Calculated results with some random noise added

Within approximate HSE06, the Be<sub>Ga</sub>-Ga<sub>i</sub> complex in β-gallium oxide (remark: Be_Ga–Ga_i(+2) has rearranged away from the named sites) is found to have a complex binding energy (positive means attraction) for neutral pair from neutral constituents of 4.65 eV.